Learned estimates of DFT results for possibly hypothetical materials (not calculations)

With ML-DFT (r2SCAN), we obtain for rhombohedral Fe3Te4 (R-3) an unscreened Drude ħω_p of 2.21 eV. Calculations on HfNiRuZn (F-43m) with ML-DFT (r2SCAN) yield an unscreened Drude ħω_p of 2.79 eV. Calculations on orthorhombic AgAl2Au2 (Cmce) with ML-DFT (r2SCAN) yield an unscreened Drude ħω_p of 5.74 eV. Calculations on hexagonal CuLiMg3PtY3 (P-6) with ML-DFT (r2SCAN) yield an unscreened Drude ħω_p of 3.65 eV. With ML-DFT (r2SCAN), we obtain for tetragonal Ba2NiPd3Sn4 (P-4m2) an unscreened Drude ħω_p of 4.30 eV. Calculations on YHoTlZn3Pd5 (Pmmm) with ML-DFT (r2SCAN) yield an unscreened Drude ħω_p of 4.90 eV. With ML-DFT (r2SCAN), we obtain for orthorhombic MnRu5Zr6 (Immm) an unscreened Drude ħω_p of 4.44 eV. Calculations on cubic PbRu2Ti (Fm-3m) with ML-DFT (r2SCAN) yield an unscreened Drude ħω_p of 1.70 eV. With ML-r2SCAN+rVV10, we obtain for monoclinic CuN2Sr6 (C2/m) an unscreened Drude ħω_p of 1.96 eV. With ML-DFT (r2SCAN), we obtain for ScCrCuNi3 (F-43m) an unscreened Drude ħω_p of 3.08 eV. With ML-DFT (r2SCAN), we obtain for cubic CoHfPt4 (F-43m) an unscreened Drude ħω_p of 3.68 eV. Calculations on HfMnAg2Ge4 (P4mm) with ML-DFT (r2SCAN) yield an unscreened Drude ħω_p of 3.74 eV. With ML-DFT (r2SCAN), we obtain for LiGd3Hf4Ge16 (Amm2) an unscreened Drude ħω_p of 3.34 eV. Calculations on PtIn4Cu (I41/amd) with ML-DFT (r2SCAN) yield an unscreened Drude ħω_p of 7.08 eV. With ML-DFT (r2SCAN), we obtain for orthorhombic Ba2Sn5Zn3 (Ibam) an unscreened Drude ħω_p of 4.31 eV. Calculations on monoclinic Ba4GaIr (C2/c) with ML-DFT (r2SCAN) yield an unscreened Drude ħω_p of 1.55 eV. Calculations on tetragonal CoMn3 (P4/nmm) with ML-DFT (r2SCAN) yield an unscreened Drude ħω_p of 3.50 eV. Calculations on tetragonal Ag9Au5Ca6P12Zn2 (I-4m2) with ML-DFT (r2SCAN) yield an unscreened Drude ħω_p of 3.02 eV. Calculations on tetragonal Ag5B2Sb (I4/mcm) with ML-DFT (r2SCAN) yield an unscreened Drude ħω_p of 4.23 eV. With ML-DFT (r2SCAN), we obtain for orthorhombic Hf3In (Cmcm) an unscreened Drude ħω_p of 2.97 eV. With ML-DFT (r2SCAN), we obtain for WFeRhCo (I-4m2) an unscreened Drude ħω_p of 5.08 eV. Calculations on Mg6In2SbPAu6 (P-1) with ML-DFT (r2SCAN) yield an unscreened Drude ħω_p of 4.26 eV. Calculations on cubic Fe4NbNi (F-43m) with ML-DFT (r2SCAN) yield an unscreened Drude ħω_p of 2.88 eV. Calculations on monoclinic AsGe4S2Se (P2/m) with ML-r2SCAN+rVV10 yield an unscreened Drude ħω_p of 4.34 eV.